ML-r²SCAN with HSE06 band edges gives NbSn2 on diamond(001) (remark: this method failed a lab check) an electron barrier of 4.13 eV.
ML-r²SCAN with HSE06 band edges gives LuSi on diamond(110) (remark: this method failed a lab check) an electron barrier of 4.29 eV.
ML-r²SCAN with HSE06 band edges gives a TiGe2/AlN(0001) stack (remark: this method failed a lab check) an electron barrier of 2.62 eV.
ML-r²SCAN with HSE06 band edges predicts that an AuGa/AlN(000-1) stack (remark: this method failed a lab check) has an electron barrier of 2.73 eV.
ML-r²SCAN with HSE06 band edges gives a ScPt/Ge(100) stack (remark: this method failed a lab check) an electron barrier of 0.30 eV.
ML-r²SCAN with HSE06 band edges predicts that a Hf5Ge3/GaAs(100) stack (remark: this method failed a lab check) has an electron barrier of 0.61 eV.
ML-r²SCAN with HSE06 band edges gives a ScCu/Ge(111) stack (remark: this method failed a lab check) an electron barrier of 0.29 eV.
ML-r²SCAN with HSE06 band edges predicts that a Be4B/Ga2AsSb(110) stack (remark: this method failed a lab check) has an electron barrier of -0.09 eV.
ML-r²SCAN with HSE06 band edges gives a RhAs/6H-SiC(0001) stack (remark: this method failed a lab check) an electron barrier of 1.12 eV.
ML-r²SCAN with HSE06 band edges predicts that a RhSi/diamond(110) stack (remark: this method failed a lab check) has an electron barrier of 4.38 eV.
ML-r²SCAN with HSE06 band edges predicts that a Mo2B/InGaAs2(001) stack (remark: this method failed a lab check) has an electron barrier of -0.04 eV.
ML-r²SCAN with HSE06 band edges predicts that a ScNi2Ga/SiGe(100) stack (remark: this method failed a lab check) has an electron barrier of 0.39 eV.
ML-r²SCAN with HSE06 band edges gives a Ti3Rh5/diamond(100) stack (remark: this method failed a lab check) an electron barrier of 4.17 eV.
ML-r²SCAN with HSE06 band edges gives a Zr5Pb3/GaAs(110) stack (remark: this method failed a lab check) an electron barrier of 0.49 eV.
ML-r²SCAN with HSE06 band edges gives a Zr5Si3/β-Ga2O3(100) stack (remark: this method failed a lab check) an electron barrier of 0.14 eV.
ML-r²SCAN with HSE06 band edges predicts that ZrH on Ge(111) (remark: this method failed a lab check) has an electron barrier of 0.51 eV.
ML-r²SCAN with HSE06 band edges gives a CuGa2/In2AsP(110) stack (remark: this method failed a lab check) an electron barrier of 0.02 eV.
ML-r²SCAN with HSE06 band edges gives a MoRh3/InAs(110) stack (remark: this method failed a lab check) an electron barrier of -0.43 eV.
ML-r²SCAN with HSE06 band edges predicts that an AuCu/AlGaN2(000-1) stack (remark: this method failed a lab check) has an electron barrier of 3.12 eV.
ML-r²SCAN with HSE06 band edges gives a ScB2/β-Ga2O3(001) stack (remark: this method failed a lab check) an electron barrier of 0.02 eV.
ML-r²SCAN with HSE06 band edges predicts that a ScAs/β-Ga2O3(010) stack (remark: this method failed a lab check) has an electron barrier of 0.21 eV.
ML-r²SCAN with HSE06 band edges gives a LaGa2/InAlP2(110) stack (remark: this method failed a lab check) an electron barrier of 0.95 eV.
ML-r²SCAN with HSE06 band edges predicts that a TaB2/β-Ga2O3(001) stack (remark: this method failed a lab check) has an electron barrier of 0.27 eV.
ML-r²SCAN with HSE06 band edges gives a Ti4P3/SiGe(100) stack (remark: this method failed a lab check) an electron barrier of 0.59 eV.
ML-r²SCAN with HSE06 band edges predicts that a Ni3Ge/c-BN(001) stack (remark: this method failed a lab check) has an electron barrier of 3.47 eV.
ML-r²SCAN with HSE06 band edges predicts that HfNi2Si2 on Ge(110) (remark: this method failed a lab check) has an electron barrier of 0.55 eV.
ML-r²SCAN with HSE06 band edges predicts that a VH2/GaN(000-1) stack (remark: this method failed a lab check) has an electron barrier of 0.59 eV.
ML-r²SCAN with HSE06 band edges gives a La5Si3/diamond(100) stack (remark: this method failed a lab check) an electron barrier of 4.26 eV.
ML-r²SCAN with HSE06 band edges predicts that a RhSi/4H-SiC(000-1) stack (remark: this method failed a lab check) has an electron barrier of 1.47 eV.
ML-r²SCAN with HSE06 band edges predicts that a PdSb2/β-Ga2O3(-201) stack (remark: this method failed a lab check) has an electron barrier of 0.92 eV.
ML-r²SCAN with HSE06 band edges predicts that a Ta5B6/F-terminated diamond(100) stack (remark: this method failed a lab check) has an electron barrier of 1.21 eV.
ML-r²SCAN with HSE06 band edges gives PtSn2 on AlN(10-10) (remark: this method failed a lab check) an electron barrier of 2.86 eV.